| compound | theory | result |
|---|---|---|
| rhombohedral CuAlO2 (01-12)/trigonal SiO2 (10-10) | ML-r2SCAN+rVV10 with HSE06 band edges | conduction band discontinuity ΔEc (positive if higher in CuAlO2) -1.3 eV |
| RbLaSe2 (0001)/GeS (100) | ML-r2SCAN+rVV10 with HSE06 band edges | conduction band discontinuity ΔEc (positive if higher in RbLaSe2) 2.5 eV |
| InP (110)/LiZnN (110) | ML-r2SCAN+rVV10 with HSE06 band edges | conduction band discontinuity ΔEc (positive if higher in InP) -0.4 eV |
| K2O (110)/CaMg2As2 (0001) | ML-r2SCAN+rVV10 with HSE06 band edges | conduction band discontinuity ΔEc (positive if higher in K2O) -0.5 eV |
| CaTiO3 (010)/Bi2Te3 (0001) | ML-r2SCAN+rVV10 with HSE06 band edges | conduction band discontinuity ΔEc (positive if higher in CaTiO3) 2.0 eV |
| Bi2GeTe4 (0001)/GaP (110) | ML-r2SCAN+rVV10 with HSE06 band edges | conduction band discontinuity ΔEc (positive if higher in Bi2GeTe4) -1.6 eV |
| AlInAs2 (001) [zincblende (100)]/BaO2 (001) | ML-r2SCAN+rVV10 with HSE06 band edges | conduction band discontinuity ΔEc (positive if higher in AlInAs2) -0.7 eV |
| Ge (110)/ScN (100) | ML-r2SCAN+rVV10 with HSE06 band edges | conduction band discontinuity ΔEc (positive if higher in Ge) 0.6 eV |